Wherever a method is named below, the value is a machine-learned estimate of what it would give, not a calculation or measurement. Some random noise has been added.

For one F atom in an interstitial position adjacent to the Ag_i defect in Si (Fd-3m), the pair binding energy (neutral charge states, negative if unbound) at the ML-HSE06 level of theory is 0.8 eV.
The ML-HSE06 value of the incremental binding energy (separate cluster and interstitial minus the combined complex, all neutral) for a monovacancy with three Zn substituted in its first shell in Si after capturing Co at an interstitial site is 2.1 eV.
Evaluating the binding energy (energy released when two neutral defects form a neutral pair) for the nearest-neighbour pair of one Cd atom in place of a host Si atom and a single Ru interstitial in SiGe (F-43m) with ML-HSE06 gives 1.4 eV.
When an interstitial Ni atom added to a vacancy whose nearest neighbours include one As in Ge (Fd-3m) is treated with ML-HSE06, the trapping energy (energy released when the neutral cluster binds one more neutral interstitial) is 2.8 eV.
Entry for the defect in germanium made by adding an extra F atom between lattice sites to a vacancy with two C on neighbouring lattice sites: ML-HSE06 capture energy (drop in energy on adding one neutral interstitial to the neutral cluster) = 2.30 eV.
According to ML-HSE06, the total binding energy (fully separated minus clustered, neutral charge states throughout) for a vacancy decorated with two B and two Al on adjacent substitutional sites in germanium equals 0.8 eV.
The ML-HSE06 data give the interstitial detachment energy (cost of moving the added interstitial far from the cluster, all species neutral) for interstitial Sc added to a cluster of two Te substituted next to a vacancy in Si (Fd-3m) as about 2.5 eV.
The ML-HSE06 number for the pair binding strength (energy by which the neutral pair lies below its separate neutral constituents) of the 1NN complex of one Ru atom in an interstitial position with a single Al interstitial in silicon is 1.0 eV.
The ML-HSE06 result for the pair dissociation energy (energy needed to split the neutral pair into isolated neutral defects) of the Pd-on-Ge substitution adjacent to an extra Cu atom between lattice sites in germanium is 1.7 eV.
We consider a single Zr interstitial attached to a cluster of four Se substituted next to a vacancy in silicon (remark: all defects neutral), for which the ML-HSE06 stepwise interstitial binding energy is 1.25 eV.
The ML-HSE06 data give the defect binding energy (pair and separate parts all uncharged, positive means bound) for the nearest-neighbour configuration of the Sc-on-Ge substitution and one Br atom in place of a host Ge atom in SiGe as about 1.27 eV.
Result for the Mg2BeV cluster in silicon, ML-HSE06 level, cluster binding energy (isolated neutral vacancy and dopants minus the neutral cluster): 5.2 eV.
With the ML-HSE06 functional, the defect-pair binding energy for the nearest-neighbour pair of substitutional Re on the Ge site and the N interstitial in SiGe, ordered as zinc blende (the real alloy is random) (remark: all defects neutral) works out to 2.3 eV.
In the case of the dopant-decorated vacancy B3GeV in silicon (remark: all defects neutral), the total vacancy-dopant binding energy from ML-HSE06 is 2.6 eV.
Note that the ML-HSE06 neutral binding energy (referenced to the two isolated neutral defects, positive if pairing is favoured) for Re substituting for Si and Ag at a site normally held by Si on neighbouring sites in Si is 0.22 eV.
The ML-HSE06 data give the incremental binding energy (separate cluster and interstitial minus the combined complex, all neutral) for an interstitial H atom attached to a vacant site bordered by four Mg in substitutional positions in silicon as about 2.9 eV.
Note that the ML-HSE06 binding energy (energy released when two neutral defects form a neutral pair) for the Hf interstitial with the Sn-on-Ge substitution as its nearest neighbour in SiGe, ordered as zinc blende (the real alloy is random) is 0.10 eV.
The total binding energy that ML-HSE06 assigns to the vacancy-dopant cluster TeBi2V in Ge (remark: all defects neutral) is 5.24 eV.
